Machine-learning estimates, not calculations

ML-r2SCAN+rVV10 run on Pm-3m ZrIr3(100) on R-3c LaAlO3(01-12) (remark: this method failed a lab check: work of separation) finished: work of separation = 1.78 J/m²
ML-r2SCAN+rVV10 run on cubic MgAu (100) with a hexagonal Mo2GaC (10-10) overlayer finished: work of separation = 1.67 J/m²
ML-r2SCAN+rVV10 run on rock-salt InTe (110) with an antiperovskite Ti3InN (100) overlayer finished: work of separation = 1.94 J/m²
ML-r2SCAN+rVV10 run on hexagonal NbB2 (10-11) with a hexagonal MoC (10-10) overlayer finished: work of separation = 3.89 J/m²
ML-r2SCAN+rVV10 run on cubic AgBr (100) with a tetragonal Ba3TiS5 (001) overlayer finished: work of separation = 0.83 J/m²
ML-r2SCAN+rVV10 run on Pm-3m Sc3InN(100) on Fm-3m ScSb(100) finished: work of separation = 1.63 J/m²
ML-r2SCAN+rVV10 run on bcc Nb (111) with a β-Ta2N (0001) overlayer finished: work of separation = 4.47 J/m²
ML-r2SCAN+rVV10 run on Fm-3m Au(110) on P4/mmm CuAu(001) finished: work of separation = 3.34 J/m²